ML-r²SCAN predicts that tetragonal Ca₃YNi₄Sb₈ [#129] has a Drude plasma frequency of 4.06 eV. ML-r²SCAN predicts that InBi in contact with 3C-SiC (100) has an interfacial energy of 1.73 J/m^2. ML-r2SCAN, quasi-harmonic to first order predicts that triclinic MgZnIn₄Pb₂N₈ [#2] has an average linear CTE at room temperature (r2SCAN) of 5.2 10⁻⁶/K. ML-r2SCAN+rVV10 with HSE06 band edges gives a hexagonal ScB₂ (11-20)/orthorhombic CdP₂ (100) stack (remark: this method failed a lab check) an n-type Schottky barrier height of 0.89 eV. ML-r2SCAN+rVV10 gives monoclinic Bi₂Se₃O₁₀ (100)/tetragonal Bi₂MgO₆ (100), fit 2 (remark: this method failed a lab check) a work of separation W_sep of 1.06 J/m^2. ML-r2SCAN+rVV10 with HSE06 band edges predicts that an orthorhombic ScAlN₂ (010) [wurtzite (10-10)]/cubic BaSe (100) stack has a VBO (ScAlN₂ relative to BaSe) of 0.23 eV. ML-r2SCAN+rVV10 predicts that tetragonal Cs₂HgSnSe₄ [#132] has an electron band mass of 0.39 m₀. an ML model of a learned potential gives non-crystalline SiTaOx (Si:Ta = 83:17) a density ρ of 3.02 g/cm^3. ML-r2SCAN+rVV10 with HSE06 band edges predicts that a tellurium-on-antimony antisite defect (Te(Sb)) in monoclinic Sb₂Te₃ (antimony tritelluride) [#14] (growth conditions giving the lowest defect formation energy) (remark: further charges may be stable) has a defect formation enthalpy with the Fermi energy at midgap of 0.57 eV. ML-r²SCAN predicts that trigonal LaYO₂(CN₂) [#156] (at 300 kelvin) has a lattice contribution to thermal conductivity in the isotopically pure limit of 5.6 W/mK. ML-r2SCAN with HSE06 band edges gives Rh in contact with AlN (000-1) (remark: this method failed a lab check) an n-type Schottky barrier height of 3.23 eV. ML-r2SCAN+D4 predicts that cubic Pr₅Mn₇Sn₄Rh₄₂W₇ [#195] has an E_f of -0.41 eV per atom.